Machine-learning estimates, not calculations

β-N4Si3, Ag_Si-Ba_Si / surrogate HSE06 (remark: shallow levels aren't counted) / (3-/4-) defect level below the bottom of the conduction band: 2.38 eV
α-Al2O3 (space group No. 167), Si_Al-Cr_i / ML-predicted HSE06 (remark: shallow levels aren't counted) / (2-/3-) defect level below the bottom of the conduction band: 0.35 eV
monoclinic ZrO2 (space group P21/c), As on O's site next to Sr on Zr's site / ML-HSE06 (remark: shallow levels aren't counted) / (5+/3+) defect level below the bottom of the conduction band: 3.99 eV
zinc-blende SiGe (space group F-43m), interstitial Cr next to interstitial O, an ordered alloy / ML-estimated HSE06 (remark: shallow levels aren't counted) / (2+/+) defect level below the bottom of the conduction band: 0.96 eV
4H-CSi, vanadium-on-C substitution adjacent to a C interstitial / estimated HSE06 (remark: shallow levels aren't counted) / (0/-) defect level below the bottom of the conduction band: 0.95 eV
B1 MgO, Ca_Mg-Va_O / ML-estimated HSE06 (remark: shallow levels aren't counted) / (+/0) defect level below the bottom of the conduction band: 2.74 eV
zinc-blende SZn, Cu_Zn-Zn_i / ML-HSE06 (remark: shallow levels aren't counted) / (+/-) defect level below the bottom of the conduction band: 0.4 eV
c-BN, La_B-H_i / ML-predicted HSE06 (remark: shallow levels aren't counted) / (+/-) defect level below the bottom of the conduction band: 1.48 eV
rutile GeO2, As_O-Co_i / ML-estimated HSE06 (remark: shallow levels aren't counted) / (3+/2+) defect level below the bottom of the conduction band: 2.81 eV
beta-Ga2O3 (space group No. 12), As_O-Sr_Ga / ML-predicted HSE06 (remark: shallow levels aren't counted) / (4+/2+) defect level below the bottom of the conduction band: 2.67 eV
α-CaF2, Mg_Ca-Y_Ca / ML-HSE06 (remark: shallow levels aren't counted) / (0/-) defect level below the bottom of the conduction band: 0.67 eV
monoclinic HfO2, Nb_Hf-F_i / ML-estimated HSE06 (remark: shallow levels aren't counted) / (+/0) defect level below the bottom of the conduction band: 4.79 eV
wurtzite ZnO (space group P63mc), P on O's site next to Sn on Zn's site / estimated HSE06 (remark: shallow levels aren't counted) / (2+/+) defect level below the bottom of the conduction band: 2.17 eV
HfZrO4 (space group Pc), Fe on Zr's site next to interstitial Li, an ordered alloy / surrogate HSE06 (remark: shallow levels aren't counted) / (0/-) defect level below the bottom of the conduction band: 2.67 eV
cubic Y2O3 (space group Ia-3), P on Y's site next to interstitial O / ML-HSE06 (remark: shallow levels aren't counted) / (3+/2+) defect level below the bottom of the conduction band: 5.28 eV
zinc-blende CdTe (space group F-43m), Cu on Cd's site next to a vacancy of Te / estimated HSE06 (remark: shallow levels aren't counted) / (+/-) defect level below the bottom of the conduction band: 0.09 eV
diamond (C), Zn_C-F_i / ML-HSE06 (remark: shallow levels aren't counted) / (0/-) defect level below the bottom of the conduction band: 3.89 eV
rutile O2Ti, F_O-In_Ti / surrogate HSE06 (remark: shallow levels aren't counted) / (+/0) defect level below the bottom of the conduction band: 3.08 eV
alpha-BeO, Zr_Be-Co_i / surrogate HSE06 (remark: shallow levels aren't counted) / (0/-) defect level below the bottom of the conduction band: 2.34 eV
rutile SnO2 (space group P42/mnm), F on O's site next to interstitial Mn / surrogate HSE06 (remark: shallow levels aren't counted) / (4+/3+) defect level below the bottom of the conduction band: 1.98 eV
α-quartz SiO2 (space group P3221), Ba on Si's site next to C on O's site / surrogate HSE06 (remark: shallow levels aren't counted) / (+/0) defect level below the bottom of the conduction band: 4.12 eV
zinc-blende GaSb (space group F-43m), Zn on Ga's site next to interstitial Mn / ML-predicted HSE06 (remark: shallow levels aren't counted) / (+/0) defect level below the bottom of the conduction band: 0.4 eV
cubic In2O3, As_In-Na_In / ML-estimated HSE06 (remark: shallow levels aren't counted) / (+/0) defect level below the bottom of the conduction band: 2.07 eV
hexagonal GaN, Cl_N-Cu_Ga / ML-predicted HSE06 (remark: shallow levels aren't counted) / (+/0) defect level below the bottom of the conduction band: 2.46 eV